Predictions of a model fitted to DFT (not simulated directly)

[ML-r²SCAN+rVV10] non-crystalline C70H30 (density 2.236 g/cm³) (remark: a learned potential made the glass): formation energy per atom (E_form) = 0.30 eV per atom
[ML-r²SCAN] non-crystalline Cu36B48Ti16 (remark: a learned potential made the glass): formation energy per atom (E_form) = -0.16 eV per atom
[ML-r²SCAN+rVV10] non-crystalline Al0.56Sc0.28Si0.14Hf0.02O0.351N0.819 (remark: a learned potential made the glass): formation energy per atom (E_form) = -2.00 eV per atom
[ML-r²SCAN+rVV10] non-crystalline 37.2Nb2O5-27.7TiO2-26.3SiO2-8.8La2O3 (mol%) (remark: a learned potential made the glass): formation energy per atom (E_form) = -3.07 eV per atom
[ML-r²SCAN+rVV10] amorphous Si55B35Al10 oxide (remark: a learned potential made the glass): formation energy per atom (E_form) = -2.84 eV per atom
[ML-r²SCAN+rVV10] amorphous Sn85Zn15 oxide (remark: a learned potential made the glass): formation energy per atom (E_form) = -1.72 eV per atom
[ML-r²SCAN+rVV10] non-crystalline 63.2SiO2-16.8Y2O3-12.3Al2O3-7.7ZrO2 (mol%) (remark: a learned potential made the glass): formation energy per atom (E_form) = -3.29 eV per atom
[ML-r²SCAN+rVV10] non-crystalline Hf74N19C7 (density 2.334 g/cm³) (remark: a learned potential made the glass): formation energy per atom (E_form) = -0.63 eV per atom